Surrogate-model predictions

Q: What does ML-estimated r2SCAN give for Lu_C with a neighbouring V_C with charge +3 in 3C-SiC?
A: The hopping barrier for long-range diffusion is 5.87 eV.

Task: estimate the ML-predicted HSE06 result for the 1NN complex of a single Be atom replacing Al with Cd at a site normally held by Al in α-Al2O3.
Answer: charge-conserving binding energy for Be_Al(-1) + Cd_Al(-1) → Be_Al–Cd_Al(-2) -0.32 eV

Q: What does ML-HSE06 give for Mn on Hf's site next to interstitial Be in monoclinic HfO2 (P21/c)?
A: The binding energy, neutral complex from neutral partners is 5.88 eV.